# Values estimated by a neural network for possibly hypothetical materials

SrGe(AsO4)(OH) in P212121; ML-r2SCAN+U; hole effective mass m_h*: 4.7 m0
Ba3Er2Ni2PtO10 in P3m1, trigonal; ML-r2SCAN; bulk modulus B: 124 GPa
Sr3AuN3 in Pmma, (101) surface; ML-r2SCAN+D4; E_surf: 0.80 J m-2
Mg2Ta2O7 (magnesium tantalum oxide) in C2/m, monoclinic, (010) face, from the bulk band edges; ML-HSE06; ionisation energy: 8.16 eV
Hg in Pt at 800 K; ML-r2SCAN; GB segregation free energy: -0.31 eV
amorphous 87.6SiO2–12.4Li2O (mol%); ML-r2SCAN+rVV10 (remark: a learned potential made the glass); mass density (ρ): 2.27 g/cm3
cubic gallium nitride (110) on top of sillenite Bi12GeO20 (100); ML-r2SCAN+rVV10 (remark: this method failed a lab check); work per unit area to separate the interface into two free surfaces: 1.43 J m-2
KAlSi3CS6 in R3m, rhombohedral, B replacing C (B_C); an ML model of the study of a defect (r2SCAN+rVV10, against HSE06's band edges, with one trapped carrier's self-interaction removed) (remark: further charges may be stable); E_form (mid-gap Fermi level, growth conditions favoring the defect): 0.59 eV
Ti2Rh3Si in P63/mmc, (10-12) surface; ML-RPBE; DFT-RPBE adsorption energy E_ads of H: -0.53 eV
MgSe2O5 in Pbcn, orthorhombic; ML-r2SCAN; CBM effective mass: 1.17 m0
Pd, dilute Cu dopant; ML-r2SCAN; dissolution energy from the elemental solute: -0.19 eV
PbYb2S4 in Pnma, (302) surface; ML-RPBE; DFT-RPBE adsorption energy E_ads of N: 1.67 eV
Cs3KLi2V2F12 in P-1; ML-r2SCAN+U; CBM effective mass: 48 m0
TlYTe4 (thallium yttrium telluride) in P4/nbm, tetragonal; ML-r2SCAN; directionally averaged lattice thermal conductivity κ_l at 300 K for a monoisotopic composition (Peierls–Boltzmann equation, r2SCAN): 0.63 W m⁻¹ K⁻¹
Ba3SrZn4F16 (barium strontium zinc fluoride) in P-1, triclinic; ML-HSE06; estimated band gap E_g: 7.14 eV
CoC2PIn4NH6 in P-1, triclinic; ML-r2SCAN+rVV10; shear modulus: 12.9 GPa
LiMgIrH6 in P-31c; ML-r2SCAN; hole effective mass m_h*: 2.51 m0
C4H5AgN2 in P21/c, monoclinic; ML-r2SCANh; formation energy per atom: 0.02 eV atom⁻¹
KBaPaO4 in I4mm, K and Ba on each other's sites, charge: 0; ML-r2SCAN; total energy change on exchanging the positions of two nearby atoms: 0.44 eV
tetragonal manganese aluminum (201) on top of tetragonal Ti5Se4 (100); ML-r2SCAN+rVV10 (remark: this method failed a lab check); work per unit area to separate the interface into two free surfaces: 1.25 J m-2
(100) CoAsS surface in P213, cubic, from the bulk band edges; ML-HSE06; ionisation energy: 5.94 eV
Pr2Hf2Ti8O23 in C2/c, (100) surface, from the bulk band edges; ML-r2SCAN (remark: 4f levels left out); ionisation energy: 7.20 eV
Ac2La4Cr3Ni3O18 in P-1; ML-HSE06; high-frequency dielectric constant: 6.07
C7H16N2O in P21212, orthorhombic; ML-r2SCAN and r2SCAN+rVV10; static dielectric constant κ: 3.62